amorphous Ta53Hf26Zr21 oxide by ML-DFT-r2SCAN (remark: a learned potential made the glass) → low-frequency dielectric constant 19
amorphous silicon-selenium-sulfur (16 at.% Si, 33 at.% Se and 51 at.% S) by ML-DFT-r2SCAN (remark: a learned potential made the glass) → low-frequency dielectric constant 5.3
a-Zr33.4La2.9O49.1N14.7 by ML-DFT-r2SCAN (remark: a learned potential made the glass) → low-frequency dielectric constant 27
amorphous germanium-tellurium-selenium (23 at.% Ge, 43 at.% Te and 34 at.% Se) by ML-DFT-r2SCAN (remark: a learned potential made the glass) → low-frequency dielectric constant 16
amorphous germanium-silicon-tellurium (29 at.% Ge, 66 at.% Si and 5 at.% Te) by ML-DFT-r2SCAN (remark: a learned potential made the glass) → low-frequency dielectric constant 17
a-Si17.5La10.9Al8O63.5 by ML-DFT-r2SCAN (remark: a learned potential made the glass) → low-frequency dielectric constant 10
amorphous germanium-silicon-antimony-tellurium (14 at.% Ge, 38 at.% Si, 13 at.% Sb and 35 at.% Te) by ML-DFT-r2SCAN (remark: a learned potential made the glass) → low-frequency dielectric constant 19
a-Zn14.3Sn11.7In8.8Mg7.1O58.1 by ML-DFT-r2SCAN (remark: a learned potential made the glass) → low-frequency dielectric constant 14
amorphous Si56Al44 oxynitride with 33% N by ML-DFT-r2SCAN (remark: a learned potential made the glass) → low-frequency dielectric constant 7.3
amorphous Se98B2 oxynitride with 5% N by ML-DFT-r2SCAN (remark: a learned potential made the glass) → low-frequency dielectric constant 10
a-Hf31.8Ti5.2O40.9N22 by ML-DFT-r2SCAN (remark: a learned potential made the glass) → low-frequency dielectric constant 25
a-Li22.4Ba18.6La12.2O44N2.8 by ML-DFT-r2SCAN (remark: a learned potential made the glass) → low-frequency dielectric constant 18
amorphous tin-titanium-selenium (45 at.% Sn, 15 at.% Ti and 40 at.% Se) by ML-DFT-r2SCAN (remark: a learned potential made the glass) → low-frequency dielectric constant 28
a-In31.7Ge6.9O61.4 by ML-DFT-r2SCAN (remark: a learned potential made the glass) → low-frequency dielectric constant 15
a-Si27La7.6O65.4 by ML-DFT-r2SCAN (remark: a learned potential made the glass) → low-frequency dielectric constant 8
a-Si23.6P5.7Ta4O57.4N9.3 by ML-DFT-r2SCAN (remark: a learned potential made the glass) → low-frequency dielectric constant 5.4